Within ML-r²SCAN with HSE06's shift, glassy As$_{62}$Se$_{23}$Ge$_{15}$ (remark: a learned potential made the glass; this method failed a lab check) is found to have an estimated optical band gap (Tauc) of 0.96 eV.
Within ML-r²SCAN, a neutral missing Ru atom in ScRuB (Pmma) (Ru-rich) is found to have an E$_f$ of 2.58 eV.